Machine-learning estimates, not calculations

With surrogate r2SCAN+rVV10, we obtain for Si(100) with a PdF4(100) overlayer an interface separation energy of 4.76 J/m^2. Calculations on CrB(010) with a HfB2(11-20) overlayer with surrogate r2SCAN+rVV10 yield an interface separation energy of 5.09 J/m^2. Calculations on Ca4Bi2O(001) with a Mo3Si(110) overlayer with surrogate r2SCAN+rVV10 (remark: this method failed a lab check: work of separation) yield an interface separation energy of 1.58 J/m^2. Calculations on I4/mmm TiGa3(001) on P4/nmm ZrSiS(001) with surrogate r2SCAN+rVV10 yield an interface separation energy of 1.28 J/m^2. Calculations on Ru(0001) on Ta2Si(112) (CuAl2 structure) with surrogate r2SCAN+rVV10 (remark: this method has passed no lab check, and failed one on pairs that react) yield a work of interfacial separation per unit area of 5.1 J/m^2. Calculations on P21/m TaSe3(10-1) on Fm-3m YH2(111) with surrogate r2SCAN+rVV10 yield an interface separation energy of 1.53 J/m^2. Calculations on Rb2PtC2(10-10) with an AuSn(0001) overlayer with surrogate r2SCAN+rVV10 (remark: this method failed a lab check: work of separation) yield an interface separation energy of 0.67 J/m^2. Calculations on NaHoS2(10-14) with a TmAu(100) overlayer with surrogate r2SCAN+rVV10 (remark: this method failed a lab check: work of separation) yield an interface separation energy of 1.63 J/m^2. Calculations on Mo3Ge(100) with a PrMg(100) overlayer with surrogate r2SCAN+rVV10 yield an interface separation energy of 3.05 J/m^2. Calculations on TbZn(100) with a Cu(100) overlayer with surrogate r2SCAN+rVV10 yield an interface separation energy of 3.34 J/m^2. With surrogate r2SCAN+rVV10, we obtain for NbBO4(110) with a CaGa4O7(100) overlayer an interface separation energy of 1.46 J/m^2. Calculations on P21/m HfSe3(101) on Fm-3m LiBr(100) with surrogate r2SCAN+rVV10 yield an interface separation energy of 0.29 J/m^2. With surrogate r2SCAN+rVV10, we obtain for RbSmS2(0001) with an YGe3(001) overlayer (remark: this method failed a lab check: work of separation) an interface separation energy of 0.29 J/m^2. With surrogate r2SCAN+rVV10, we obtain for Sc(0001) on molybdenum disilicide-structured WSi2(001) (remark: this method has passed no lab check, and failed one on pairs that react) a work of interfacial separation per unit area of 3.97 J/m^2. With surrogate r2SCAN+rVV10, we obtain for BaMg2Sb2(10-11) with a HfC(100) overlayer (remark: this method failed a lab check: work of separation) an interface separation energy of 0.79 J/m^2. With surrogate r2SCAN+rVV10, we obtain for TmOI(001) with a NdSe(100) overlayer (remark: this method failed a lab check: work of separation) an interface separation energy of 0.55 J/m^2. Calculations on hexagonal C(0001) with a Cu6Sn5(001) overlayer with surrogate r2SCAN+rVV10 yield an interface separation energy of 0.37 J/m^2. With surrogate r2SCAN+rVV10, we obtain for Mg(0001) with a NbSi2(10-10) overlayer an interface separation energy of 1.88 J/m^2. With surrogate r2SCAN+rVV10, we obtain for CaSe(100) with a Cu15Si4(100) overlayer (remark: this method failed a lab check: work of separation) an interface separation energy of 0.93 J/m^2. With surrogate r2SCAN+rVV10, we obtain for LiZn(111) with a ZrSi2(021) overlayer an interface separation energy of 1.67 J/m^2. With surrogate r2SCAN+rVV10, we obtain for SrSb2O6(10-12) with an In(001) overlayer (remark: this method failed a lab check: work of separation) an interface separation energy of 1.25 J/m^2. With surrogate r2SCAN+rVV10, we obtain for MgAl2O4(110) with a PdTe(10-10) overlayer (remark: this method failed a lab check: work of separation) an interface separation energy of 0.65 J/m^2. Calculations on BP(100) with a V3Si(100) overlayer with surrogate r2SCAN+rVV10 (remark: this method failed a lab check: work of separation) yield an interface separation energy of 4.75 J/m^2. With surrogate r2SCAN+rVV10, we obtain for SnF3(100) with a CaSe(100) overlayer an interface separation energy of 0.62 J/m^2. Calculations on TaBO4(110) with a NbSe2(0001) overlayer with surrogate r2SCAN+rVV10 (remark: this method failed a lab check: work of separation) yield an interface separation energy of 0.25 J/m^2. With surrogate r2SCAN+rVV10, we obtain for Pnma Ni2Ge(101) on P63/mmc C(0001) an interface separation energy of 0.37 J/m^2. With surrogate r2SCAN+rVV10, we obtain for I4/mmm TaNi2(001) on I4/mcm Nb5Si3(100) an interface separation energy of 4.55 J/m^2. With surrogate r2SCAN+rVV10, we obtain for SiGe(110) with a FeNi(001) overlayer (remark: this method failed a lab check: work of separation) an interface separation energy of 2.8 J/m^2. Calculations on BaSe(100) with a Pt3Ge(112) overlayer with surrogate r2SCAN+rVV10 (remark: this method failed a lab check: work of separation) yield an interface separation energy of 1.29 J/m^2. With surrogate r2SCAN+rVV10, we obtain for Au(111) on Fe2P-structured Pd2Si(11−21) (remark: this method has passed no lab check, and failed one on pairs that react) a work of interfacial separation per unit area of 2.26 J/m^2. With surrogate r2SCAN+rVV10, we obtain for Cu2GeTe3(101) with a LaGa2(0001) overlayer an interface separation energy of 2.22 J/m^2. Calculations on Al(111) on VC(110) (rock salt structure) with surrogate r2SCAN+rVV10 (remark: this method has passed no lab check, and failed one on pairs that react) yield a work of interfacial separation per unit area of 3.64 J/m^2.